# Predictions of a model fitted to DFT for real and hypothetical materials

We ran ML-HSE06 on Co(NH<sub>2</sub>)<sub>2</sub> (#137) and found that its predicted band gap E<sub>g</sub> is 3.55 eV.
We ran an ML model of a dielectric-dependent hybrid+SOC on the junction between LaInO<sub>3</sub> and KNbO<sub>3</sub> (substrate: SrZr<sub>0.75</sub>Sn<sub>0.25</sub>O<sub>3</sub>(001)) (remark: this method failed a lab check) and found that its conduction band offset (KNbO<sub>3</sub> relative to LaInO<sub>3</sub>) is -1.96 eV.